Crystal; Symmetry; Theory; Remark; Result
β-Al0.75In0.25GaO3/β-Al0.75Ga1.25O3 on β-AlGaO3(010); -; an ML model of a dielectric-dependent hybrid + spin-orbit coupling; this method failed a lab check; electron barrier from the first layer into the second 0.3 eV
tetragonal Cr₈ReAl₂Zr₆; No. 107; ML-DFT-r2SCAN; -; formation energy -0.1 eV per atom
In2Al3As5; I-4m2; ML-DFT-r2SCAN; -; mean linear thermal expansion at 300 K 5 ppm/K
cubic Sr₄Te₃S; No. 221; ML-r2SCAN+rVV10; -; formation energy -2.1 eV per atom
monoclinic Hf₃Rh₂Pd₂; No. 12; ML-DFT-r2SCAN; -; estimated band gap 0.0 eV
Rb₂S₃(100) (Cmc2₁) with a NdZn(110) (Pm3̄m) overlayer; -; ML-r2SCAN+rVV10; this method failed a lab check; work of separation 1.8 J/m²
crystalline Ti₃AlN₄ gate electrode on a-ZrO₂; -; ML-DFT-r2SCAN; "a learned potential made the glass; this method failed a lab check"; effective work function 3.6 eV
(110) tetragonal V₂FeNiSn₂ surface; No. 122; ML-DFT-r2SCAN; -; ionization potential 4.6 eV
orthorhombic La₃InS; No. 71; ML-DFT-r2SCAN; -; estimated band gap 0.0 eV
hexagonal Th₃Co₁₃B₂; No. 191; ML-DFT-r2SCAN; -; resistivity at 300 K 61 μΩ cm
AgTa0.25Nb0.75O3/SrHf0.25Ti0.75O3 on SrTiO3(001); -; an ML model of a dielectric-dependent hybrid + spin-orbit coupling; this method failed a lab check; hole barrier from the first layer into the second 0.8 eV
monoclinic Hf₄GeSi₃; No. 11; ML-DFT-r2SCAN; -; resistivity at 300 K 21 μΩ cm